Surrogate-model predictions

YRh2(110) (Fd-3m)/Ta3AlC2(0001) (P63/mmc) | ML-estimated r²SCAN+rVV10 | work of separation: 4.8 J/m2
TiSe(10-10) (P63/mmc)/Pd(110) (Fm-3m) | ML-estimated r²SCAN+rVV10 | work of separation: 2.6 J/m2
PtTe2(0001) (P-3m1)/SrAu2O4(100) (I41/a) | ML-estimated r²SCAN+rVV10 (remark: this method failed a lab check: work of separation) | work of separation: 1.2 J/m2
P63/mmc Ti(0001) on Im-3m Ta(100) | ML-estimated r²SCAN+rVV10 | work of separation: 4.4 J/m2
TmTl(100) (Pm-3m)/NbTe2(10-1) (C2/m) | ML-estimated r²SCAN+rVV10 | work of separation: 2 J/m2
R-3m Y2C(0001) on P63/mmc Zr2N2S(0001) | ML-estimated r²SCAN+rVV10 (remark: this method failed a lab check: work of separation) | work of separation: 3 J/m2
Pnma NdScO3(100) on Fm-3m Na2Se(110) | ML-estimated r²SCAN+rVV10 | work of separation: 0.8 J/m2
YP(100) (Fm-3m)/BaWO4(001) (I41/a) | ML-estimated r²SCAN+rVV10 (remark: this method failed a lab check: work of separation) | work of separation: 1 J/m2